Machine-learning estimates, not calculations

C on Al's site next to Mo on Al's site in α-Al2O3 was studied in estimated HSE06 (remark: shallow levels aren't counted), where its (-1/-2) level measured from the valence band maximum equals 5.67 eV.
The 1NN complex of the O monovacancy with F at an interstitial site in α-quartz SiO2 was studied in ML-HSE06, where its Fermi-level-dependent binding energy at the conduction band's bottom equals 0.45 eV.
Y occupying one Si site as a nearest neighbour of substitutional Be on the Si site in β-Si3N4 was studied in ML-estimated HSE06 (remark: shallow levels aren't counted), where its CBM-referenced depth of ε(+1/0) equals 5.45 eV.
Within ML-r2SCAN, the Ti_Si–V_Si complex with charge +2 in SiC (4H) is found to have a hopping barrier for long-range diffusion of 5.52 eV.